# Surrogate-model predictions for materials that may not exist (not first-principles results)

[ML-HSE] Be2InAgTe3S in P-6m2, #187, vacancy on the silver sublattice (V_Ag) (remark: further charges may be stable): (0/-1) charge transition level above the VBM = 0.05 eV
[ML-r2SCAN+rVV10 with HSE06 band edges] AgSnAsS4 in Imma, #74, substitutional cadmium impurity at the silver site (Cd_Ag) (remark: further charges may be stable): (0/-1) charge transition level above the VBM = 1.14 eV
[ML-r2SCAN with HSE06 band edges] Ga5P3Te3 in Pmm2, #25, vacancy on the phosphorus sublattice (V_P) (remark: further charges may be stable): (0/-1) charge transition level above the VBM = 0.22 eV
[ML-r2SCAN with HSE06 band edges] Al4SiO8 in C2/m, #12, substitutional chromium impurity at the silicon site (Cr_Si) (remark: further charges may be stable): (0/-1) charge transition level above the VBM = 2.97 eV